Estimates, from a fitted model

# ML-estimated band gap [eV]; ML-estimated melting point [kelvin]; ML-estimated nanoindentation hardness [GPa]
SrDyS2F 2.65, 1832, 3.33
BiRbTe6Ti2 0.20, 1081, 1.38
K0.4Na1.6CdGe2Se6 2.25, 829, 1.67
Ca2LiCI3N2 4.13, 976, 1.72
Al1.8B1.2Pb10Br3O13 3.23, 1076, 2.74
Bi13Cu9S24 0.77, 958, 1.36
Be0.8Fe0.2Cl2 3.91, 680, 1.75
BPSe2S8 2.44, 520, 1.14
Se2N11H3 (P21/c) 3.27, 333, 1.08
ClAsO3 4.51, 373, 2.00
H0.06Ag0.94SO4 1.07, 670, 2.79
Mo2Tm6NaK3O17 3.15, 1634, 5.9
Li2GeNiSe3.98S0.02 1.13, 1005, 2.12
Na0.05Li1.95O2 3.08, 1074, 2.66
Ir2CuO4 0.74, 1484, 8.5
Cu0.95Ni0.05GeO3 3.49, 1461, 4.76
P0.88Sb0.12 0.41, 924, 4.10
Sr3Er2As4Se16 1.48, 1031, 1.77
Sr2Cr3P6Ag3S22 1.55, 1089, 2.56
Bi3Mn2CsTe4Se5 0.37, 983, 0.94
CuCl1.75I0.25 1.95, 576, 1.00
Ba3Si4Hg3Se13S 2.55, 1109, 1.90
As2NiC2S2 1.37, 785, 3.40
CaK4S3O12 (Im-3m) 7.45, 1086, 1.79